Neural-network predictions (not simulated directly):

1. tetragonal NaIn(AsO4)(OH) in P4_32_12: ML-HSE06 hybrid DFT estimated energy gap 4.60 eV
2. rhombohedral Na4ZnGe4N10 in R-3: ML-HSE06 hybrid DFT estimated energy gap 3.33 eV
3. orthorhombic K5Na2LiSi8 (potassium sodium lithium silicide) in Pbca: ML-HSE06 hybrid DFT estimated energy gap 2.12 eV
4. monoclinic AgLuV2O7 (silver lutetium vanadium oxide) in P2_1/c: ML-HSE06 hybrid DFT estimated energy gap 3.67 eV
5. orthorhombic Ti-Co-Ni compound TiCoNi2 in Amm2: ML-HSE06 hybrid DFT estimated energy gap 0.00 eV
6. cubic Ca16NiS15 (calcium nickel sulfide) in Im-3m: ML-HSE06 hybrid DFT estimated energy gap 2.49 eV
7. orthorhombic Sr-Au-In compound SrAu10In in Pmmm: ML-HSE06 hybrid DFT estimated energy gap 0.00 eV
8. Ag6Sb2Te4SeS3 in P42/mmc: ML-HSE06 with spin-orbit coupling estimated energy gap 0.09 eV
9. Cs3TlLi6S5 in P31m: ML-HSE06 hybrid DFT estimated energy gap 2.84 eV
10. monoclinic C2S (Ca2SiO4) in Pc: ML-HSE06 hybrid DFT estimated energy gap 6.01 eV
11. rhombohedral Zr2Se3 (zirconium selenide) in R-3: ML-HSE06 hybrid DFT estimated energy gap 0.00 eV
12. AgIn2PS2 in I-4m2: ML-GW (G0W0@HSE06) estimated energy gap 1.42 eV
13. monoclinic SrSe2 (strontium selenide) in C2: ML-DD-RSH-CAM with spin-orbit coupling estimated energy gap 1.97 eV
14. orthorhombic Zn3Sb2P4 in Pna2_1: ML-HSE06 hybrid DFT estimated energy gap 1.31 eV
15. orthorhombic Hf3TiN (hafnium titanium nitride) in Cmcm: ML-HSE06 hybrid DFT estimated energy gap 0.00 eV
16. monoclinic Al5As3S3 in C2/c: ML-HSE06 hybrid DFT estimated energy gap 2.35 eV